Surrogate-model predictions

According to ML-HSE06, Fe on Al's site next to S on N's site in wurtzite AlN (remark: shallow levels aren't counted) has a ε(+1/0) − E_V of 2.45 eV. According to ML-estimated HSE06, C on the Hf sublattice with K at a site normally held by Hf as its nearest neighbour in Hf0.5Zr0.5O2 in hafnia's polar orthorhombic form, with Hf and Zr in alternate (001) planes (remark: shallow levels aren't counted) has a 0/-1 level relative to the VBM of 1.18 eV. According to ML-HSE06, the 1NN complex of Sn occupying one Ge site with Li substituting for Ge in α-quartz GeO2 (remark: shallow levels aren't counted) has a transition level for -2/-3 relative to the VBM of 3.54 eV. At the ML-estimated HSE06 level, the Ca_Sn-Li_Sn pair in cassiterite (SnO2) (remark: shallow levels aren't counted) shows a location of ε(0/-1) above the valence band edge of 1.14 eV. According to ML-estimated HSE06, Mn on B's site next to a vacancy of B in cubic BAs [F-43m] (remark: shallow levels aren't counted) has a -2/-3 level, VBM-referenced of 1.65 eV. According to ML-predicted HSE06, the Ag_Si-Fe_i complex in diamond cubic Si [Fd-3m] (remark: shallow levels aren't counted) has a ε(+1/0) − E_V of 0.53 eV. According to surrogate HSE06, the F_O-Hf_Mg pair in MgO [Fm-3m] (remark: shallow levels aren't counted) has a +1/0 thermodynamic level (from VBM) of 6.2 eV. According to ML-HSE06, a complex of an extra, interstitial F atom and a Li interstitial in wurtzite ZnO (remark: shallow levels aren't counted) has a transition level for +1/0 relative to the VBM of 0.15 eV. According to ML-estimated HSE06, an extra, interstitial carbon atom paired with a fluorine interstitial in monoclinic HfO2 (remark: shallow levels aren't counted) has a 0/-1 thermodynamic level (from VBM) of 3.37 eV. According to ML-HSE06, a complex of interstitial Fe and Ge at a site normally held by Zr at nearest-neighbour separation in monoclinic ZrO2 [P21/c] (remark: shallow levels aren't counted) has a ε(+3/+2) referenced to the valence band edge of 1.63 eV. At the surrogate HSE06 level, the Ti_In substitutional defect next to the Ga vacancy in In0.5Ga0.5As, with In and Ga in alternate (001) planes (the real alloy is mostly random) (remark: shallow levels aren't counted) shows a -1/-2 thermodynamic level (from VBM) of 0.34 eV. According to surrogate HSE06, the Al_Mo-P_Mo complex in 2H-MoS2 [P63/mmc] (remark: shallow levels aren't counted) has a transition level above valence band (-2/-3) of 0.98 eV. At the ML-predicted HSE06 level, O on Si's site next to interstitial Fe in zinc-blende SiGe (an ordered alloy) (remark: shallow levels aren't counted) shows a transition level for +2/+1 relative to the VBM of 0.05 eV. At the ML-estimated HSE06 level, a C_Ca substitution next to zirconium in place of one calcium atom in fluorite CaF2 (remark: shallow levels aren't counted) shows a position of the -3/-4 level above the VBM of 8.7 eV. At the ML-HSE06 level, the 1NN complex of the As_Cu substitutional defect with one S atom in place of a host O atom in cuprite (Cu2O) (remark: shallow levels aren't counted) shows a transition level above valence band (+1/0) of 1.03 eV. At the ML-predicted HSE06 level, the 1NN complex of a single Ga atom replacing O with the Ti_In substitutional defect in c-In2O3 (remark: shallow levels aren't counted) shows a location of ε(+4/+2) above the valence band edge of 1.54 eV. At the ML-HSE06 level, the nearest-neighbour configuration of one Mn atom in an interstitial position and an extra Be atom between lattice sites in wurtzite GaN (remark: shallow levels aren't counted) shows a +3/+2 level, VBM-referenced of 1.32 eV. According to estimated HSE06, the Ti_La-O_i pair in hexagonal La2O3 (remark: shallow levels aren't counted) has a transition level above valence band (-2/-3) of 4.66 eV. At the ML-estimated HSE06 level, a single Li atom replacing Si in the first coordination shell of the Mg-on-Si substitution in beta-Si3N4 (remark: shallow levels aren't counted) shows a -2/-3 charge-state transition energy above the VBM of 2.35 eV. According to ML-predicted HSE06, a Ga_Zr substitution paired with Te replacing an O atom in zircon, ZrSiO4 (remark: shallow levels aren't counted) has a -1/-3 level relative to the VBM of 6.16 eV. According to ML-predicted HSE06, substitutional O on the C site directly beside a single Cl interstitial in 4H-SiC [P63mc] (remark: shallow levels aren't counted) has a ε(+3/+1) referenced to the valence band edge of 0.4 eV. According to ML-HSE06, La on Al's site next to interstitial Be in zinc-blende AlAs [F-43m] (remark: shallow levels aren't counted) has a +2/0 level relative to the VBM of 1.2 eV. According to ML-HSE06, the nearest-neighbour pair of the C-on-N substitution and Ag occupying one B site in bulk hexagonal BN (remark: shallow levels aren't counted) has a ε(+2/0) − E_V of 1.02 eV. At the ML-estimated HSE06 level, Mg on Ti's site next to interstitial Cu in anatase TiO2 (remark: shallow levels aren't counted) shows a 0/-1 charge-state transition energy above the VBM of 2.37 eV. At the ML-estimated HSE06 level, a complex of a single I atom replacing N and the O vacancy at nearest-neighbour separation in Si2N2O [Cmc21] (remark: shallow levels aren't counted) shows a +2/0 level relative to the VBM of 3.41 eV. According to surrogate HSE06, the Re_Si-Sr_Si pair in hafnon, HfSiO4 (remark: shallow levels aren't counted) has a transition level above valence band (+2/+1) of 1.26 eV. At the surrogate HSE06 level, the nearest-neighbour configuration of the Ca_Si substitutional defect and the B_Si substitutional defect in alpha-quartz SiO2 (remark: shallow levels aren't counted) shows a ε(-2/-3) above the valence band maximum of 5.01 eV. At the ML-predicted HSE06 level, the N_O-F_i complex in wurtzite BeO [P63mc] (remark: shallow levels aren't counted) shows a -2/-4 ionization level above the VBM of 9.31 eV. According to ML-HSE06, Ge on Al's site next to Se on O's site in α-Al2O3 (remark: shallow levels aren't counted) has a ε(+1/-1) above the valence band maximum of 5.54 eV. At the ML-HSE06 level, the Ge_C-Be_i pair in diamond (remark: shallow levels aren't counted) shows an energy of the +1/0 transition above the valence band top of 3.26 eV. At the ML-HSE06 level, the Cl_i defect in the first coordination shell of an extra Be atom between lattice sites in C-type Y2O3 (remark: shallow levels aren't counted) shows a transition level above valence band (+3/+2) of 1.5 eV. At the ML-HSE06 level, Ag on Ga's site next to interstitial N in β-Ga2O3 (remark: shallow levels aren't counted) shows a (+1/0) level measured from the valence band maximum of 1.21 eV.